## SrYCuSe3 (space group No. 63), V_{Se}
ML-HSE results
remark: further charges may be stable
transition level above valence band (+1/0): 1.19 eV

## HfW2 on O-terminated diamond(001)
ML-r2SCAN with HSE06 band edges results
remark: this method failed a lab check
electron barrier: 3.28 eV